Estimates for ideal, clean interfaces

[ML-r2SCAN+rVV10] cobalt(0001)/MgB-terminated magnesium diboride (10−14) (remark: this method has passed no lab check, and failed one on pairs that react): interface separation energy = 3.16 J/m2
[ML-r2SCAN+rVV10] Mo3B2(201)/SmRh(110): work of separation per unit area = 3.57 J/m2
[ML-r2SCAN+rVV10] ruthenium(0001)/lanthanum hexaboride (111) (remark: this method has passed no lab check, and failed one on pairs that react): interface separation energy = 3.16 J/m2
[ML-r2SCAN+rVV10] hafnium(10-10)/AuZn(110): work of separation per unit area = 3.47 J/m2
[ML-r2SCAN+rVV10] K3OI(110)/copper(I) chloride (110): work of separation per unit area = 0.4 J/m2
[ML-r2SCAN+rVV10] Ti5Se4(110)/YNi2(110): work of separation per unit area = 2.34 J/m2
[ML-r2SCAN+rVV10] ditantalum nitride (11-2-1)/lanthanum gallate (110) (remark: this method failed a lab check: work of separation): work of separation per unit area = 2.17 J/m2
[ML-r2SCAN+rVV10] Im-3m Na(100) on Pnma PdSi(101): work of separation per unit area = 1.43 J/m2
[ML-r2SCAN+rVV10] molybdenum phosphide (10-11)/ScPdSb(110) (remark: this method failed a lab check: work of separation): work of separation per unit area = 2.58 J/m2
[ML-r2SCAN+rVV10] hafnium(10-10)/Mn2Au(001): work of separation per unit area = 3.69 J/m2
[ML-r2SCAN+rVV10] ScPd3(100)/hexagonal cobalt(0001): work of separation per unit area = 3.6 J/m2
[ML-r2SCAN+rVV10] W(110) on LaInO3(100) (orthorhombic perovskite structure) (remark: this method failed a lab check: a work of adhesion's change between two substrates): interface separation energy = 2.72 J/m2
[ML-r2SCAN+rVV10] ditungsten carbide (111)/Na2PtO2(001) (remark: this method failed a lab check: work of separation): work of separation per unit area = 1.35 J/m2
[ML-r2SCAN+rVV10] indium(110)/silver metagermanate (001) (remark: this method failed a lab check: work of separation): work of separation per unit area = 1.86 J/m2
[ML-r2SCAN+rVV10] I-43d Y2C3(100) on Fd-3m HfW2(100): work of separation per unit area = 3.53 J/m2
[ML-r2SCAN+rVV10] silicon disulfide (010)/calcium cyanamide (01-12): work of separation per unit area = 0.24 J/m2